Output of a DFT surrogate for possibly hypothetical materials:

Task: estimate the ML-r²SCAN+rVV10 with HSE06 band edges result for BaF2(111) [Fm-3m] on top of SrTiO3(100) [Pm-3m].
Answer: E_v(BaF2) - E_v(SrTiO3) -2.76 eV

Q: What does ML-r²SCAN+D3 give for a-Ga0.11Si0.31Se0.58 (remark: a learned potential made the glass)?
A: The formation energy is -0.38 eV atom⁻¹.

Task: estimate the ML-r2SCAN result for Mn2CrTe6 (space group P21/m, no. 11).
Answer: predicted band gap E_g 0.00 eV

Q: What does ML-r2SCAN give for GdAg3S3 (space group R-3, no. 148)?
A: The B_0 is 59 GPa.

Task: estimate the ML-PBEsol result for the (001) surface of SrCa14La (space group P4/mmm).
Answer: workfunction 2.77 eV

Q: What does ML-r²SCAN+rVV10 give for a-Si0.89Li0.11O1.84 (remark: a learned potential made the glass)?
A: The E-modulus is 68 GPa.

Q: What does ML-r²SCAN+rVV10 with HSE06 band edges give for BaTiO3(11-20) [R3m] on top of CdSe(11-20) [P63mc]?
A: The E_v(BaTiO3) - E_v(CdSe) is -1.76 eV.

Q: What does ML-r2SCAN give for Li2CuIn (space group F-43m, no. 216)?
A: The predicted band gap E_g is 0.00 eV.

Q: What does ML-r2SCAN give for the RbGaCr2O8(11-2) surface (space group C2/m, no. 12) (from the bulk band edges)?
A: The E_vac − E_VBM is 8.09 eV.

Task: estimate the ML-r2SCAN result for the Bi7Ga16TaS32(211) surface (space group I4, no. 79).
Answer: E_vac − E_VBM 4.90 eV

Task: estimate the ML-r2SCAN result for the phosphorus–lutetium anti-site defect pair in LuScP2 (space group P4/mmm, no. 123) (charge: 0).
Answer: site-exchange energy for two neighboring atoms 8.14 eV

Task: estimate the ML-r²SCAN+rVV10 result for RhZn3As3 (space group P1).
Answer: modulus of rigidity (G) 29.2 GPa

Task: estimate the ML-r2SCAN result for the silver–gold anti-site defect pair in Sr6Ag3Au (space group P21/m, no. 11) (charge: 0).
Answer: site-exchange energy for two neighboring atoms -0.03 eV

Q: What does ML-r²SCAN+rVV10 give for the (001) surface of Ba3CeRuBO4 (space group P4/nmm)?
A: The workfunction is 1.74 eV.

Task: estimate the ML-r2SCAN result for the Sc2AlGe2(015) surface (space group Immm, no. 71).
Answer: workfunction 4.00 eV

Q: What does ML-r²SCAN+rVV10 with HSE06 band edges give for Pnma Ni2Si(100) on I41/a ZrGeO4(001) (remark: this method failed a lab check)?
A: The n-type Schottky barrier height is 1.30 eV.